{"compound": "calcium aluminum germanide (CaAl3Ge2)", "space_group": "P63/mmc", "method": "ML-DFT-r2SCAN", "plasmonic quality −ε1/ε2 at 633 nm": 0.10}
{"compound": "lanthanum nickel tin silicide (LaNi2SnSi)", "space_group": "P4/nmm", "method": "ML-DFT-r2SCAN", "plasmonic quality −ε1/ε2 at 633 nm": 0.07}
{"compound": "Ge2Pt3S2", "space_group": "P1", "method": "ML-DFT-r2SCAN", "plasmonic quality −ε1/ε2 at 633 nm": 0.00}
{"compound": "ErBeAu4", "space_group": "C2/m", "method": "ML-DFT-r2SCAN", "plasmonic quality −ε1/ε2 at 633 nm": 0.34}
{"compound": "intermetallic Ca2NiIn6Sn2", "space_group": "P4/mmm", "method": "ML-DFT-r2SCAN", "plasmonic quality −ε1/ε2 at 633 nm": 0.77}
{"compound": "intermetallic Cu4Ag", "space_group": "Immm", "method": "ML-DFT-r2SCAN", "plasmonic quality −ε1/ε2 at 633 nm": 1.74}
{"compound": "intermetallic SrCaPd", "space_group": "I4mm", "method": "ML-DFT-r2SCAN", "plasmonic quality −ε1/ε2 at 633 nm": 1.14}
{"compound": "intermetallic VZr7", "space_group": "Immm", "method": "ML-DFT-r2SCAN", "plasmonic quality −ε1/ε2 at 633 nm": 0.15}
{"compound": "Ag6Au2Ir2Mg10Pd3", "space_group": "P-3m1", "method": "ML-DFT-r2SCAN", "plasmonic quality −ε1/ε2 at 633 nm": 1.09}
{"compound": "PdPt5Zn2", "space_group": "Pbam", "method": "ML-DFT-r2SCAN", "plasmonic quality −ε1/ε2 at 633 nm": 0.30}
{"compound": "BaIn2Sn3", "space_group": "P6/mmm", "method": "ML-DFT-r2SCAN", "plasmonic quality −ε1/ε2 at 633 nm": 1.08}
{"compound": "intermetallic Ca3Au2Ga4", "space_group": "P-62m", "method": "ML-DFT-r2SCAN", "plasmonic quality −ε1/ε2 at 633 nm": 0.32}
{"compound": "calcium platinum phosphide (Ca2Pt4P3)", "space_group": "I-4m2", "method": "ML-DFT-r2SCAN", "plasmonic quality −ε1/ε2 at 633 nm": 0.06}
{"compound": "C2Nb6SeTe", "space_group": "R3m", "method": "ML-DFT-r2SCAN", "plasmonic quality −ε1/ε2 at 633 nm": 0.07}
{"compound": "Al6B2Ga3Si9", "space_group": "Pmna", "method": "ML-DFT-r2SCAN", "plasmonic quality −ε1/ε2 at 633 nm": 0.05}
{"compound": "B3Ga", "space_group": "P63/mmc", "method": "ML-DFT-r2SCAN", "plasmonic quality −ε1/ε2 at 633 nm": 0.15}
{"compound": "Ca2Rh4ZnGa3", "space_group": "P-4m2", "method": "ML-DFT-r2SCAN", "plasmonic quality −ε1/ε2 at 633 nm": 0.35}
{"compound": "PPdSi3", "space_group": "C2/m", "method": "ML-DFT-r2SCAN", "plasmonic quality −ε1/ε2 at 633 nm": 0.04}
{"compound": "Pd3Sb2Si", "space_group": "Cmc21", "method": "ML-DFT-r2SCAN", "plasmonic quality −ε1/ε2 at 633 nm": 0.15}
{"compound": "niobium zinc copper nitride (Nb5ZnCu3N9)", "space_group": "P4mm", "method": "ML-DFT-r2SCAN", "plasmonic quality −ε1/ε2 at 633 nm": 0.00}
{"compound": "intermetallic Ta3VCo7Ru", "space_group": "R-3m", "method": "ML-DFT-r2SCAN", "plasmonic quality −ε1/ε2 at 633 nm": 0.03}
{"compound": "intermetallic Sr2Ca3Fe2Rh2", "space_group": "P-3m1", "method": "ML-DFT-r2SCAN", "plasmonic quality −ε1/ε2 at 633 nm": 0.15}
{"compound": "intermetallic ScCuGaSn2", "space_group": "Amm2", "method": "ML-DFT-r2SCAN", "plasmonic quality −ε1/ε2 at 633 nm": 0.28}
{"compound": "intermetallic SrNi2Sn", "space_group": "R-3m", "method": "ML-DFT-r2SCAN", "plasmonic quality −ε1/ε2 at 633 nm": 0.09}
{"compound": "intermetallic Ca5Au2Zn", "space_group": "I4/mcm", "method": "ML-DFT-r2SCAN", "plasmonic quality −ε1/ε2 at 633 nm": 1.24}
{"compound": "Al3Si4Zn", "space_group": "Pmm2", "method": "ML-DFT-r2SCAN", "plasmonic quality −ε1/ε2 at 633 nm": 0.08}
{"compound": "intermetallic YTiAu6", "space_group": "Pmmm", "method": "ML-DFT-r2SCAN", "plasmonic quality −ε1/ε2 at 633 nm": 0.18}
{"compound": "intermetallic Mg5Zn4Au", "space_group": "P4/mmm", "method": "ML-DFT-r2SCAN", "plasmonic quality −ε1/ε2 at 633 nm": 3.04}
{"compound": "Nb14MoW", "space_group": "P4/mmm", "method": "ML-DFT-r2SCAN", "plasmonic quality −ε1/ε2 at 633 nm": 0.13}
{"compound": "intermetallic Li3Sc9Ga4Au2", "space_group": "Imm2", "method": "ML-DFT-r2SCAN", "plasmonic quality −ε1/ε2 at 633 nm": 0.07}
{"compound": "intermetallic Ba2Ni4Ga3In", "space_group": "I-4m2", "method": "ML-DFT-r2SCAN", "plasmonic quality −ε1/ε2 at 633 nm": 0.50}
{"compound": "lithium boride (Li2B)", "space_group": "R3m", "method": "ML-r2SCAN+rVV10", "plasmonic quality −ε1/ε2 at 633 nm": 2.81}